Approximate values from a learned model for materials that may not exist.

We ran ML-r²SCAN on Ag2ZrSe3 (P1) and found that its hole eff. mass is 0.72 m0.
When Tm2SiNi2As5 (#13) is calculated with ML-HSE (remark: 4f levels left out), the predicted electronic band gap is 0.00 eV.
When Ba2SnO4(001) on top of BaHfN2(001) is calculated with ML-r²SCAN+rVV10 with HSE06 band edges, the VBM of Ba2SnO4 relative to BaHfN2 is -2.25 eV.
We ran ML-r²SCAN on a neutral S vacancy (V(S)) in Pr4Si3S12 (#161) (S-rich) and found that its E_f is 2.49 eV.
When Sm2Gd4Mo3W6O36 (P-421m) is calculated with ML-r²SCAN (remark: without LO-TO splitting), the ω_max(Γ) is 1033 cm⁻¹.
We ran ML-r²SCAN on AlFe2MnC (#12) and found that its mean linear CTE at 300 K is 9.4 ×10⁻⁶ K⁻¹.
We ran ML-r²SCAN+rVV10 on GaGe2As (#122) and found that its formation energy per atom is -0.12 eV atom⁻¹.
When crystalline TiYC2/a-HfO2 is calculated with ML-r²SCAN (remark: a learned potential made the glass; this method failed a lab check), the effective metal work function is 3.46 eV.
When the YZn3–Ge(001) interface is calculated with ML-r²SCAN, the interfacial energy is 0.23 J/m².
When the Ba(110)–LaAlO3(10−14) interface is calculated with ML-r²SCAN+rVV10 (remark: this method failed a lab check), the work of separation (WoS) is 1.02 J/m².
When Sr2Ta2O7 (Cmc21) is calculated with ML-r²SCAN, the εs is 53.0.
When Ti3Rh5 on GaSb(110) is calculated with ML-r²SCAN with HSE06 band edges (remark: this method failed a lab check), the n-type SBH is 0.35 eV.